{"formula": "Sr2AgPt4V3", "sg": "P4/mmm", "xc": "ML-DFT (r2SCAN)", "modulus of rigidity [GPa]": 41}
{"formula": "NiTi7O16", "sg": "Ama2", "xc": "ML-hybrid DFT (HSE06)", "estimated bandgap [eV]": 2.1}
{"formula": "Na2S2", "sg": "Immm", "xc": "ML-hybrid DFT (HSE06)", "high-frequency dielectric constant ε_∞": 3.2}
{"formula": "AgMn(SO4)F·2H2O", "sg": "P2_1/m", "xc": "ML-DFT (r2SCAN)", "static dielectric constant": 8}
{"formula": "Rb2CeScS4", "sg": "P2/m", "xc": "ML-r2SCAN+rVV10", "enthalpy of formation [eV per atom]": -2.1}
{"formula": "Fe2Al2Si3", "sg": "Pc", "xc": "ML-DFT (r2SCAN)", "estimated bandgap [eV]": 0.0}
{"formula": "amorphous B79Al11Ta7P3 oxide", "xc": "ML-DFT (r2SCAN)", "remark": "a learned potential made the glass", "zero-frequency dielectric constant": 4.4}
{"formula": "MgSSe (Se fraction 0.75)/AlPSb (Sb fraction 0.625) heterojunction grown on InP(001)", "xc": "ML-HSE06 + SOC", "remark": "this method failed a lab check", "conduction band offset E_c(second layer) − E_c(first layer) [eV]": -0.1}